A native O interstitial in MgSO₃ (magnesium sulfite) (Pnma) was studied in ML-DD-RSH-CAM (remark: further charges may be stable), where its acceptor level (0/1-) below E_c equals 3.75 eV.